Surrogate-model predictions for known or invented materials

Within ML-r²SCAN, Ir24Ag5 (I-43m) is found to have a formation enthalpy with spin-orbit coupling of 0.14 eV/atom.
Y3Ag4Zr2 (Amm2) was studied in ML-r²SCAN (remark: probably metallic, and in good metals electrons carry most of the heat), where its minimum lattice thermal conductivity κ_min equals 0.557 W/m·K.
Within ML-r²SCAN, Cs2LiBi3Cl12 (R-3m) is found to have a hole effective mass along the c axis of 3.7 m₀.
intermetallic PtCuTa₂ (I4/mmm, #139) was studied in ML-r²SCAN, where its reflectance at 550 nm equals 56.8 %.
Within ML-HSE, intermetallic YRhZn₄ (F4̄3m, #216) is found to have a predicted minimum direct band gap with spin-orbit coupling of 0.95 eV.
chromium indium silver fluoride (CrInAg₉F₁₉) (R3̄, #148) was studied in ML-r²SCAN, where its smallest intraband plasma frequency equals 0.28 eV.
VCr2Ga (P4/mmm) was studied in ML-r²SCAN, where its reflectance at 650 nm equals 51.1 %.
Within ML-r2SCAN+rVV10, NaMo2N3 (P63/mmc) is found to have a maximum plasma energy ħω_p of 2.38 eV.
B2 Co1 H18 N2 O12 Se2 (P1̄, #2) was studied in ML-r2SCAN+U+rVV10, where its energy offset of the next same-spin conduction band equals 0.18 eV.
Re(0001)/rutile-type SnO₂(110) was studied in ML-r2SCAN+rVV10 (remark: this method failed a lab check), where its adhesion energy Wad (capped at twice the metal's surface energy) equals 2.13 J m⁻².
Within ML-r2SCAN + spin-orbit coupling, PdSO3 (C2/m) is found to have an α (VB spin splitting) of 0.0000 eV Å.
ScSbSe3 (P21/m) was studied in ML-r2SCAN+rVV10 and r2SCAN, where its infrared intensity sum equals 2020 km/mol.
intermetallic Be₂MgAl (Pmm2, #25) was studied in ML-r²SCAN, where its hyperbolic bandwidth equals 0.001 eV.
Within ML-r2SCAN+rVV10, C₁₀H₆Cd₂I₄CuP₄O₄ (C2/c, #15) is found to have a spacing between the uppermost valence band and the next one of like spin of 0.014 eV.
Within ML-r2SCAN shifted to the HSE06 gap, magnesium vanadium nitride (Mg₂VN₃) (Cmc2₁, #36) is found to have a coefficient of direct absorption for 589 nm light of 0.0 per μm.
Within ML-r2SCAN + spin-orbit coupling, Bi1 O14 Ta1 V4 (P2₁/c, #14) is found to have a conduction-band spin-splitting constant α of 0.0000 eV Å.